Mg9GaO8 (P-3m1) / ML-HSE / estimated bandgap: 0.00 eV
Ga24AlSb7Se48 (Cm) / ML-HSE / estimated bandgap: 2.20 eV
C13H15N3S2 (P-1) / ML-HSE / estimated bandgap: 3.45 eV
FrAs3O8 (P-3) / ML-HSE / estimated bandgap: 4.40 eV